Learned estimates of DFT results for possibly hypothetical materials (not first-principles results):

ML-r²SCAN+rVV10 with HSE06 band edges gives Pmc21 AlInN2(100) [wurtzite (11-20)] on F-43m SiC(110) an Ev(AlInN₂) - Ev(SiC) of -0.66 eV.
ML-DFT-r2SCAN predicts that NaSr₂TcN₄ (space group Pmn2₁) has an effective mass of holes of 5.2 m_0.
ML-r²SCAN+rVV10 predicts that the ScSe(100)/LaSb(100) interface (remark: this method failed a lab check) has a work of separation of 0.80 J m-2.
ML-r²SCAN+rVV10 gives Se/Sn site exchange in SnSe₅ (space group Cmcm) (charge: 0) a formation energy of a pair of neighbouring anti-site defects of 1.34 eV.
ML-DFT-r2SCAN predicts that Sr₅As₂S₂ (space group C2/m) has a me* of 0.36 m_0.
ML-DFT-r2SCAN gives BaMg₂In₃ (space group P6₃/mmc) a modulus of elasticity in shear of 17.9 GPa.
an ML model of a learned potential predicts that melt-quenched amorphous Ga–Si–Se (13 at.% Ga, 12 at.% Si and 75 at.% Se) has a ρ of 3.88 g/cm^3.
ML-DFT-r2SCAN predicts that the (10-10) surface of Pd9Cu3Hg5 (space group P-62m) has a r²SCAN adsorption energy of F of 0.13 eV.
ML-DFT-PBEsol gives Y₇IrV₈O₃₂ (space group I4̄) an estimated band gap of 0.52 eV.
ML-DFT-HSE06 predicts that melt-quenched amorphous SiHfTaOx (Si:Hf:Ta = 53:33:14) (remark: a learned potential made the glass) has an estimated energy gap including band tails of 5.21 eV.
ML-r²SCAN+U predicts that Rb8Y7TlNi8F48 (space group P21/c) has an effective mass of holes of 24.7 m_0.
ML-DFT-r2SCAN gives Mg dissolved in Co (hcp) at 450 K a grain-boundary segregation free energy ΔG_seg of -0.48 eV.
ML-DFT-r2SCAN gives Pt₃W deposited on a-Al₂O₃ (remark: a learned potential made the glass; this method failed a lab check) a WF_eff of 5.01 eV.
ML-DFT-r2SCAN gives Y₆Al₂BC (space group Fm3̄m) a formation energy of -0.39 eV atom⁻¹.
ML-DFT-r2SCAN gives RuV₂O₇ (space group Pa3̄) (remark: without LO-TO splitting) a highest Γ-point phonon frequency of 997 cm^-1.
ML-r²SCAN+rVV10 gives Hg3MgS4 (space group I-42m) (temperature: 300) an average lattice thermal conductivity κL at 300 K without isotope scattering (Boltzmann transport equation, r2SCAN) of 0.49 W/mK.
ML-DFT-r2SCAN gives Ca₂TeCl₂ (space group P3̄m1) a formation energy of -2.44 eV atom⁻¹.
ML-r²SCAN+rVV10 with HSE06 band edges predicts that the CoAl(110)–baddeleyite-type ZrO₂(111) interface has an electron barrier height of 1.34 eV.
ML-r²SCAN with HSE06 band edges predicts that a sulfur antisite on the rubidium site (S_Rb) in RbKNa₂S₂ (space group Pccm) (at the chemical potential limit most favorable to the defect) (remark: further charges may be stable) has a midgap formation energy of 1.27 eV.
ML-DFT-r2SCAN predicts that BaMg₉Zn₃ (space group C2/m) has a modulus of elasticity in shear of 27.4 GPa.
ML-r²SCAN+rVV10 with HSE06 band edges predicts that the hydrogen interstitial (Hᵢ) in RbI₃ (space group Pnma) (remark: further charges may be stable) has an acceptor level (0/-) above Ev of 1.29 eV.
ML-r²SCAN+rVV10 predicts that La₉Y₃Ga₄C₁₂ (space group Pmma) has a bulk modulus B of 80 GPa.
ML-r²SCAN+rVV10 gives Rb₂CoS₂ (space group Immm) (300 K) a κ_lat without phonon-isotope scattering of 1.97 W/mK.
ML-r²SCAN and r²SCAN+rVV10 predicts that RbSnH₃ (space group Pnma) has a low-frequency dielectric constant of 7.6.
ML-r²SCAN+rVV10 gives Ga at infinite dilution in Bi (space group R3̄m) a ΔH_sol (elemental solute reference) of 0.59 eV.
ML-r²SCANh predicts that YAl₃N₄ (space group Amm2) has an estimated band gap of 2.93 eV.
ML-DFT-r2SCAN gives a neutral vacancy on the oxygen sublattice (V_O) in MgGaAlO₄ (space group P4₁22) (in the oxygen-rich limit) a formation energy of 5.93 eV.
ML-DFT-r2SCAN predicts that MgHf₂Cu₆ (space group P6/mmm) has a modulus of elasticity in shear of 47.0 GPa.
ML-r²SCAN+rVV10 predicts that Cr(110) on Ni2Si(210) (Co2Si structure) (remark: this method failed a lab check) has a work of separation of 4.24 J m-2.
ML-r²SCAN+rVV10 gives melt-quenched amorphous Al–Sb–Se (6 at.% Al, 12 at.% Sb and 82 at.% Se) (remark: a learned potential made the glass) a formation energy relative to the pure elements of -0.10 eV atom⁻¹.
ML-DFT-HSE06 gives N on O's site in Ga4GeO8 (space group C2/m) (remark: further charges may be stable) an acceptor level (0/-) above Ev of 2.31 eV.
ML-r²SCAN+rVV10 gives melt-quenched amorphous zinc magnesium oxide (Mg/(Zn+Mg) = 0.25) (remark: a learned potential made the glass) a ρ of 4.85 g/cm^3.